Q: What does ML-r2SCAN meta-GGA give for the AuGa2/InGaAs2(110) metal-semiconductor junction?
A: The γ_int is 0.62 J m⁻².

Task: estimate the ML-r2SCAN meta-GGA result for the lanthanum dicarbide/InAlAs2(110) metal-semiconductor junction.
Answer: γ_int -0.31 J m⁻²

Task: estimate the ML-r2SCAN meta-GGA result for the NbNi3/zinc oxide (000-1) metal-semiconductor junction.
Answer: γ_int 0.56 J m⁻²

Q: What does ML-r2SCAN meta-GGA give for Mo2C on AlAs(001)?
A: The γ_int is 1.82 J m⁻².

Q: What does ML-r2SCAN meta-GGA give for AuZn on c-BN(001)?
A: The γ_int is 4.63 J m⁻².

Task: estimate the ML-r2SCAN meta-GGA result for the titanium hydride/silicon(100) metal-semiconductor junction, with segregated Ga.
Answer: γ_int 1.10 J m⁻²

Q: What does ML-r2SCAN meta-GGA give for Mo on AlAs(001)?
A: The γ_int is 1.58 J m⁻².

Q: What does ML-r2SCAN meta-GGA give for the nickel monoaluminide/gallium phosphide (110) metal-semiconductor junction?
A: The γ_int is 1.29 J m⁻².

Task: estimate the ML-r2SCAN meta-GGA result for the palladium silicide/β-Ga2O3(100) metal-semiconductor junction.
Answer: γ_int 0.83 J m⁻²

Q: What does ML-r2SCAN meta-GGA give for the chromium diphosphide/diamond(110) metal-semiconductor junction?
A: The γ_int is 4.10 J m⁻².

Q: What does ML-r2SCAN meta-GGA give for Pt2Si on Ge(111)?
A: The γ_int is 0.49 J m⁻².

Q: What does ML-r2SCAN meta-GGA give for the ScNi2Ga/N-terminated diamond(100) metal-semiconductor junction?
A: The γ_int is 1.97 J m⁻².

Task: estimate the ML-r2SCAN meta-GGA result for Mo2N on ZnTe(001).
Answer: γ_int 1.15 J m⁻²

Task: estimate the ML-r2SCAN meta-GGA result for the IrSn2/3C-SiC(100) metal-semiconductor junction.
Answer: γ_int 1.51 J m⁻²

Q: What does ML-r2SCAN meta-GGA give for Al on ZnO(000-1)?
A: The γ_int is -5.69 J m⁻².

Q: What does ML-r2SCAN meta-GGA give for the pentaniobium trisilicide/zinc sulfide (001) metal-semiconductor junction?
A: The γ_int is 1.02 J m⁻².

Q: What does ML-r2SCAN meta-GGA give for the pentatantalum trisilicide/aluminum nitride (0001) metal-semiconductor junction?
A: The γ_int is 2.81 J m⁻².

Task: estimate the ML-r2SCAN meta-GGA result for the HfIr3/AlGaN2(000-1) metal-semiconductor junction.
Answer: γ_int 1.75 J m⁻²

Q: What does ML-r2SCAN meta-GGA give for the Hf2Au/boron phosphide (110) metal-semiconductor junction?
A: The γ_int is 0.72 J m⁻².

Q: What does ML-r2SCAN meta-GGA give for the calcium/InGaAs2(001) metal-semiconductor junction?
A: The γ_int is -3.58 J m⁻².

Q: What does ML-r2SCAN meta-GGA give for the lanthanum/zinc oxide (10-10) metal-semiconductor junction?
A: The γ_int is -6.76 J m⁻².

Task: estimate the ML-r2SCAN meta-GGA result for the indium/4H-SiC(0001) metal-semiconductor junction.
Answer: γ_int 1.59 J m⁻²

Task: estimate the ML-r2SCAN meta-GGA result for the hafnium carbide/aluminum arsenide (110) metal-semiconductor junction.
Answer: γ_int 1.09 J m⁻²

Task: estimate the ML-r2SCAN meta-GGA result for the rhenium monosilicide/3C-SiC(110) metal-semiconductor junction.
Answer: γ_int 2.40 J m⁻²

Task: estimate the ML-r2SCAN meta-GGA result for the MoAl5/silicon(110) metal-semiconductor junction.
Answer: γ_int 1.14 J m⁻²

Task: estimate the ML-r2SCAN meta-GGA result for the VNi2Ga/boron phosphide (001) metal-semiconductor junction.
Answer: γ_int 1.08 J m⁻²

Task: estimate the ML-r2SCAN meta-GGA result for the Pt3Pb/In2AsP(001) metal-semiconductor junction.
Answer: γ_int -0.36 J m⁻²

Task: estimate the ML-r2SCAN meta-GGA result for the rhenium trioxide/β-Ga2O3(100) metal-semiconductor junction.
Answer: γ_int 0.85 J m⁻²

Task: estimate the ML-r2SCAN meta-GGA result for the dicobalt silicide/aluminum nitride (0001) metal-semiconductor junction.
Answer: γ_int 2.56 J m⁻²

Q: What does ML-r2SCAN meta-GGA give for the ZrBi/6H-SiC(0001) metal-semiconductor junction?
A: The γ_int is 1.58 J m⁻².

Q: What does ML-r2SCAN meta-GGA give for TaS2 on GaN(10-10)?
A: The γ_int is 1.27 J m⁻².

Task: estimate the ML-r2SCAN meta-GGA result for the ScPd2Ga/aluminum phosphide (001) metal-semiconductor junction.
Answer: γ_int 0.49 J m⁻²